Learned estimates of DFT results for known or invented materials (not calculations):

Calculations on Y5CPb2Sb in P4/mmm with ML-DFT (r2SCAN) yield a C11 of 142 GPa.
Calculations on Ba4ScCuMo2O12 in P4/mmm, No. 123 with ML-DFT (r2SCAN) yield a C11 of 250 GPa.
With ML-DFT (r2SCAN), we obtain for BiZr3Ru2 in P4/mmm a C11 of 221 GPa.
With ML-r2SCAN+U, we obtain for BaYFeNbO6 in P1, No. 1 a C11 of 237 GPa.